## monoclinic Gd2 O1 S1 Se1 in P21/c
ML-DFT (r2SCAN) results
specific heat c_v at 298 K: 0.26 J/(g K)

## SrCeAs2 in R-3m
ML-r2SCAN+rVV10 shifted to the HSE06 gap results
ideal solar conversion efficiency of a 0.5 micron thick PV cell without phonon-assisted absorption: 25 %

## NbIr3(110) on a Cs2O(0001) substrate
ML-r2SCAN+rVV10 with HSE06 band edges results
remark: this method failed a lab check
p-type Schottky barrier height: 0.7 eV

## Li4Be3(PO4)3Br in P-43n
ML-DFT (r2SCAN) results
maximum thickness-shear electromechanical coupling coefficient k²: 1 %